Calculated results with some random noise added

Q: What does approximate HSE06 give for W on the Hf site next to an O interstitial in HfZrO4 (Pc) (an ordered alloy) (remark: the host may rearrange around O_i(+2))?
A: The pair binding energy for a Fermi level at the host's own trapped hole's level is -1.17 eV.

Q: What does approximate HSE06 give for La at a site normally held by Hf as a nearest neighbour of a vacancy left by a missing O atom in polar orthorhombic HfO2?
A: The complex binding energy for total charge +2 is 0.34 eV.

Q: What does approximate HSE06 give for the Ga_Mg substitutional defect paired with N at a site normally held by O at nearest-neighbour distance in rock-salt MgO?
A: The +2/+1 ionization level above the VBM is 0.4 eV.